Estimates for ideal, clean interfaces

formula & functional & remark & interfacial work of separation [J m⁻²] \\
\hline
cubic K2Se (110) covered by hcp Os (10-10) & estimated r2SCAN+rVV10 & this method failed a lab check: work of separation & 1.17 \\
cubic LaMg (110) covered by monoclinic MoO2 (100) & estimated r2SCAN+rVV10 & - & 2.53 \\
AgMg (110) on top of NbSi2 (0001) (C40 structure) & estimated r2SCAN+rVV10 & this method has passed no lab check, and failed one on pairs that react & 2.29 \\
tetragonal PbClF (001) covered by trigonal La2O3 (0001) & estimated r2SCAN+rVV10 & - & 0.43 \\